Machine-learning estimates, not calculations

monoclinic HfO2 (P21/c), Na on Hf's site next to a vacancy of O / ML-estimated HSE06 (remark: shallow levels aren't counted) / (-2/-3) charge transition level below the CBM 0.47 eV